Machine-learning estimates, not calculations

P6/mmm TaB2(0001) deposited on Fm-3m Ac(100) | ML-predicted r2SCAN+rVV10 | ideal work of separation 3.14 J/m2
P-43m Cu3TaTe4(100) deposited on F-43m AlAs(110) | ML-predicted r2SCAN+rVV10 | ideal work of separation 0.47 J/m2
Ta(110) on Si3N4(10−10) (β-silicon nitride structure) | ML-predicted r2SCAN+rVV10 (remark: this method failed its lab check) | ideal work of separation 3.43 J/m2
Fm-3m Pb(111) on Pm-3m AuZn(100) | ML-predicted r2SCAN+rVV10 | ideal work of separation 1.67 J/m2
P-62m TaN(10-11) deposited on Pm-3m NdCd(110) | ML-predicted r2SCAN+rVV10 | ideal work of separation 2.65 J/m2
P63/mmc Mo2GaC(0001) on P-3m1 CaO2H2(0001) | ML-predicted r2SCAN+rVV10 (remark: this method failed a lab check: work of separation) | ideal work of separation 0.74 J/m2
I-42d CuInS2(110) deposited on Fm-3m Rb2Se(110) | ML-predicted r2SCAN+rVV10 | ideal work of separation 0.8 J/m2
R-3m As(0001) deposited on Fm-3m Co(100) | ML-predicted r2SCAN+rVV10 | ideal work of separation 1.93 J/m2